Surrogate-model predictions for known or invented materials:

Calculations on SnZn$_2$MgPN$_5$ (P2$_1$, no. 4) with ML-r²SCAN+rVV10 yield an effective mass of a hole (m*$_h$) of 1.65 mₑ.

Calculations on amorphous silicon boron aluminum calcium oxide (Si$_{0.46}$B$_{0.2}$Al$_{0.2}$Ca$_{0.14}$O$_{1.66}$) with ML-r²SCAN+rVV10 (remark: a learned potential made the glass) yield a Young's modulus E of 63 GPa.

Calculations on a Li atom occupying a Sr lattice site (Li$_{\mathrm{Sr}}$) in Ti$_3$Sr$_2$O$_8$ (C2/m, no. 12) with ML-r²SCAN with HSE06 band edges (remark: further charges may be stable) yield a charge-state transition level (0/−1) referenced to the VBM of 1.03 eV.

Calculations on Al$_9$Rh$_3$Mg$_2$ (C2/c, no. 15) with ML-r²SCAN yield an unscreened plasma frequency of 3.01 eV.

With ML-r²SCAN, we obtain for ThSrO$_3$ (Pnma, no. 62) a B$_0$ of 120 GPa.

Calculations on amorphous hafnium phosphorus oxide (Hf$_{0.63}$P$_{0.37}$O$_{2.185}$) with ML-r²SCAN (remark: a learned potential made the glass) yield a static k value of 10.9.

With ML-r²SCAN+rVV10, we obtain for a WSi$_2$(110) contact to 1L-TiS$_3$ an unrelaxed interfacial cleavage energy of 1.90 J/m2.

With ML-r²SCAN+rVV10 with HSE06 band edges, we obtain for F on Se's site in Rb2Se2 (P-62m) (remark: further charges may be stable) a charge-state transition level (0/−1) referenced to the VBM of 0.79 eV.

With ML-HSE06 + spin-orbit coupling, we obtain for the Ge–In$_{0.25}$Al$_{0.75}$As$_{0.375}$P$_{0.625}$ heterointerface grown on GaAs(001) (remark: this method failed a lab check) a conduction-band edge of In$_{0.25}$Al$_{0.75}$As$_{0.375}$P$_{0.625}$ above that of Ge of -0.02 eV.

With an ML model of the study of a defect (r²SCAN, against HSE06's band edges, with one trapped carrier's self-interaction removed), we obtain for the O vacancy (V$_{\mathrm{O}}$) in TiCaO$_3$ (Amm2, no. 38) (remark: further charges may be stable) a defect formation energy (DFE) with E$_F$ at the center of the band gap, under defect-favoring growth conditions of -2.64 eV.

Calculations on ReRbH$_2$Br$_8$ (C2/m, no. 12) with ML-r²SCAN+rVV10 yield an unscreened plasma frequency of 1.02 eV.

With ML-r²SCAN+rVV10, we obtain for P6$_3$/mmc LiO(0001) covered by P4/mmm FeNi(101) (remark: this method failed a lab check) a work of separation per unit area of 3.20 J/m2.

Calculations on Ni$_5$MgLa$_{12}$O$_{24}$ (P$\bar{1}$, no. 2) with ML-r²SCAN+U yield a predicted band gap of 2.57 eV.

Calculations on Nb$_8$Ge (Fmmm, no. 69) with ML-r²SCAN yield an unscreened plasma frequency of 3.70 eV.

With ML-r²SCAN, we obtain for a-SiAlON (24.8 at.% Si, 13.9 at.% Al, 42.9 at.% O and 18.4 at.% N) (remark: a learned potential made the glass) a predicted energy gap including band tails of 3.71 eV.

With ML-r²SCAN+rVV10 with HSE06 band edges, we obtain for R3m ZrCl$_2$(0001) covered by Pnma Ni$_2$Si(101) (remark: this method failed a lab check) an electron Schottky barrier of 1.03 eV.

With ML-r²SCAN, we obtain for Sc$_4$Al$_3$Cu$_3$SiAg (P$\bar{6}$2m, no. 189) a predicted band gap of 0.00 eV.

With ML-r²SCAN, we obtain for crystalline Hf$_3$PtN$_4$ on a-Al$_2$O$_3$ (remark: a learned potential made the glass) a work of separation with slabs frozen at the interface geometry of 1.31 J/m2.

With an ML model of a dielectric-dependent hybrid + spin-orbit coupling, we obtain for the β-Ga$_{1.25}$Al$_{0.75}$O$_3$–β-Al$_{0.5}$In$_{0.25}$Ga$_{1.25}$O$_3$ heterointerface grown on β-Al$_{0.5}$Ga$_{1.5}$O$_3$($\bar{2}$01) (remark: this method failed a lab check) a valence-band edge of β-Al$_{0.75}$Ga$_{1.25}$O$_3$ above that of β-Al$_{0.5}$In$_{0.25}$Ga$_{1.25}$O$_3$ of -0.30 eV.

Calculations on a (11$\bar{2}$)-oriented surface of V$_2$RbCs$_3$O$_7$ (C2/m, no. 12) with ML-r²SCAN yield a γ$_{surf}$ of 0.26 J/m2.

With ML-DD-RSH-CAM, we obtain for the P vacancy (V$_{\mathrm{P}}$) in ordered Ga$_{0.875}$Al$_{0.125}$P (F$\bar{4}$3m, no. 216) (remark: further charges may be stable) a charge-state transition level (+1/0) referenced to the VBM of 1.35 eV.

With ML-r²SCAN, we obtain for largely disordered ReTl on a-ZrO$_2$ (remark: a learned potential made the glass; this method failed a lab check) an effective work function of 4.04 eV.

Calculations on Mn2GaCr3O8 (Fdd2) with ML-r²SCAN+U yield an electron band mass of 1.11 mₑ.

With ML-r²SCAN+rVV10, we obtain for amorphous tin silicon hafnium indium oxide (Sn$_{0.46}$Si$_{0.41}$Hf$_{0.07}$In$_{0.06}$O$_{1.97}$) (remark: a learned potential made the glass) a Young's modulus E of 91 GPa.

With ML-HSE, we obtain for the Mg vacancy (V$_{\mathrm{Mg}}$) in MgCl$_2$ (Ibam, no. 72) (remark: further charges may be stable) a charge-state transition level (+1/0) referenced to the VBM of 0.75 eV.

With ML-r²SCAN, we obtain for Cu$_2$B$_6$Mo$_3$W$_4$ (P6$_3$/mmc, no. 194) (remark: without LO-TO splitting) a highest optical phonon frequency at Γ of 691 cm^-1.

Calculations on amorphous Hf83Zr17 oxide with ML-r²SCAN (remark: a learned potential made the glass) yield a static k value of 20.2.

Calculations on Zn in Mo at 600 K with ML-r²SCAN yield a ΔG$_{seg}$ at grain boundaries of -0.55 eV.

With ML-r²SCAN, we obtain for ZnRu$_2$HfLa (Pmma, no. 51) a B$_0$ of 112 GPa.

Calculations on the Ba$_{0.5}$Pb$_{0.5}$Hf$_{0.5}$Ti$_{0.5}$O$_3$–Ba$_{0.5}$Sr$_{0.5}$Zr$_{0.5}$Sn$_{0.5}$O$_3$ heterointerface grown on SrZr$_{0.5}$Hf$_{0.5}$O$_3$(001) with an ML model of a dielectric-dependent hybrid + spin-orbit coupling (remark: this method failed a lab check) yield a valence-band edge of Ba$_{0.5}$Pb$_{0.5}$Hf$_{0.5}$Ti$_{0.5}$O$_3$ above that of Ba$_{0.5}$Sr$_{0.5}$Zr$_{0.5}$Sn$_{0.5}$O$_3$ of 1.04 eV.

With ML-r²SCAN+U, we obtain for Mg3FeGe2O8 (Cm) (remark: without LO-TO splitting) a highest optical phonon frequency at Γ of 776 cm^-1.

With ML-HSE, we obtain for CaZnTi2O6 (C2/c) a predicted band gap of 5.19 eV.